Machine-learning estimates, not calculations

[estimated HSE06] 4H-SiC, B_C-F_i complex: reaction energy gain for B_C(-1) + F_i(-1) → B_C–F_i(-2) = -0.35 eV